ML estimates (not calculations)

At the ML-r2SCAN level, HgTiAsP (space group Cc) shows a wavenumber of the highest-lying longitudinal polar phonon of 383 1/cm.

According to ML-r2SCAN, Pd5Cu3 (space group Cmmm) has a reflectivity (550 nm) of 64 %.

According to ML-r2SCAN, Zn2GeO3 (space group Cc) has a largest squared thickness coupling factor of 9.9 %.

According to ML-r2SCAN, Bi2IrGa6 (space group P-3m1) has an interband imaginary permittivity ε″ at 0.5 eV of 70.

According to ML-r2SCAN+rVV10, Ta2Tl3CrS6 (space group R32) has a solar-weighted absorptance of an optically thick sample of 64 %.

According to ML-HSE06, YGaO3 (space group R-3c) has a birefringence of 0.06.

At the ML-r2SCAN+rVV10 with HSE06 band edges level, Pm-3m ScAl3(111) on F-43m ZnTe(110) (remark: this method failed a lab check) shows a φ_Bp of 1.1 eV.

According to ML-r2SCAN, Ba2PtPuO6 (space group Fm-3m) has a CB1–CB2 separation within the CBM spin channel of 0.0 eV.